Machine-learning estimates, not calculations

Within ML-r2SCAN+rVV10, a film of hexagonal Zr (10-10) on orthorhombic Pd₃Te₂ (110) is found to have a W_sep of 3.53 J m-2.

R-3c LaCuO3(11-20) on R-3 BiI3(01-12) was studied in ML-r2SCAN+rVV10 (remark: this method failed a lab check: work of separation), where its W_sep equals 0.4 J m-2.

a film of fcc Pb (110) on cubic ScS (100) was studied in ML-r2SCAN+rVV10, where its W_sep equals 0.66 J m-2.

Pm-3m SrMg(111) on R-3m RbTmO2(0001) was studied in ML-r2SCAN+rVV10 (remark: this method failed a lab check: work of separation), where its W_sep equals 0.17 J m-2.

a film of rhombohedral KHoS₂ (10-14) on tetragonal CdZnTe₂ (112) [zincblende (110)] was studied in ML-r2SCAN+rVV10, where its W_sep equals 0.44 J m-2.

Pnma Ni2Ge(100) on Pm-3m LuPd(100) was studied in ML-r2SCAN+rVV10, where its W_sep equals 3.4 J m-2.

Within ML-r2SCAN+rVV10, a film of orthorhombic YGe₃ (010) on fcc Pt (111) is found to have a W_sep of 4 J m-2.

Within ML-r2SCAN+rVV10, P4/mmm TiAl(001) on Ccce AuSn4(001) is found to have a W_sep of 3.23 J m-2.

a film of cubic ScAl₃ (100) on rhombohedral Y₂C (10-14) was studied in ML-r2SCAN+rVV10, where its W_sep equals 2.08 J m-2.

Pm-3n Nb3Te(111) on Pm-3m Ni3Si(111) was studied in ML-r2SCAN+rVV10, where its W_sep equals 3.76 J m-2.

Within ML-r2SCAN+rVV10, a film of cubic ScB₁₂ (111) on cubic Ti₂C (111) is found to have a W_sep of 8.55 J m-2.

Mo (110) deposited on Al-ended AlB₂ (0001) was studied in ML-r2SCAN+rVV10 (remark: this method has passed no lab check, and failed one on pairs that react), where its W_sep equals 4.68 J m-2.

a film of A15 Nb₃Te (111) on hexagonal CuS (0001) was studied in ML-r2SCAN+rVV10, where its W_sep equals 3.8 J m-2.

Y (0001) deposited on PbWO₄ (101) was studied in ML-r2SCAN+rVV10 (remark: this method failed a lab check: a work of adhesion's change between two substrates), where its W_sep equals 2.09 J m-2.

Within ML-r2SCAN+rVV10, a film of tetragonal FePt (100) on rhombohedral Cs₂O (10-14) (remark: this method failed a lab check: work of separation) is found to have a W_sep of 1.6 J m-2.

Fm-3m Co2MnSi(111) on P213 PtAl(111) was studied in ML-r2SCAN+rVV10, where its W_sep equals 4.55 J m-2.

Within ML-r2SCAN+rVV10, a film of trigonal CaMg₂Bi₂ (0001) on trigonal BaMg₂Sb₂ (0001) is found to have a W_sep of 1.27 J m-2.

P213 CoSi(100) on I41md NbP(101) was studied in ML-r2SCAN+rVV10, where its W_sep equals 3.24 J m-2.

Within ML-r2SCAN+rVV10, TiAl (101) deposited on TiAl-ended Ti₃AlN (111) (remark: this method has passed no lab check, and failed one on pairs that react) is found to have a W_sep of 3.97 J m-2.

a film of fcc Au (110) on trirutile MgSb₂O₆ (101) was studied in ML-r2SCAN+rVV10 (remark: this method failed a lab check: work of separation), where its W_sep equals 0.79 J m-2.

Within ML-r2SCAN+rVV10, a film of fcc Al (111) on cubic Fe (100) is found to have a W_sep of 4.31 J m-2.

Within ML-r2SCAN+rVV10, a film of orthorhombic YGe₃ (010) on tetragonal YSi₂ (103) is found to have a W_sep of 1.95 J m-2.

a film of α-BiNbO₄ (010) on hexagonal K₃As (0001) was studied in ML-r2SCAN+rVV10, where its W_sep equals 1.46 J m-2.

Pnma Fe3C(010) on P-3m1 La2O3(0001) was studied in ML-r2SCAN+rVV10 (remark: this method failed a lab check: work of separation), where its W_sep equals 1.75 J m-2.

Within ML-r2SCAN+rVV10, a film of orthorhombic VB (010) on tetragonal MnIr (110) is found to have a W_sep of 5.34 J m-2.

Within ML-r2SCAN+rVV10, a film of hexagonal NbN (10-10) on orthorhombic SrZrO₃ (001) (remark: this method failed a lab check: work of separation) is found to have a W_sep of 1.26 J m-2.

Within ML-r2SCAN+rVV10, a film of rhombohedral LiPb (10-11) on tetragonal K₂PtCl₄ (201) (remark: this method failed a lab check: work of separation) is found to have a W_sep of 0.66 J m-2.

Within ML-r2SCAN+rVV10, a film of tetragonal RbAgO (110) on orthorhombic BeSiN₂ (100) is found to have a W_sep of 1.37 J m-2.

Within ML-r2SCAN+rVV10, Fm-3m Pd(111) on I-42d CuInSe2(101) (remark: this method failed a lab check: work of separation) is found to have a W_sep of 1.84 J m-2.

a film of hexagonal Be (10-10) on cubic Sc₃InN (100) was studied in ML-r2SCAN+rVV10, where its W_sep equals 2.62 J m-2.

Within ML-r2SCAN+rVV10, a film of hexagonal Nb₂AlC (0001) on cubic SrPd₂ (100) is found to have a W_sep of 3.36 J m-2.

a film of orthorhombic antiperovskite Sr₃SiO (010) on cubic Ar (100) was studied in ML-r2SCAN+rVV10, where its W_sep equals 0.14 J m-2.